At the ML-r2SCAN+rVV10 with HSE06 band edges level, Ir incorporated on the Mg sublattice in MgCdZn2Se4 (space group I-42m, #121) (growth conditions most conducive to defect formation) (remark: further charges may be stable) shows a formation energy in the +1 charge state with the Fermi level at the valence band maximum of 0.54 eV.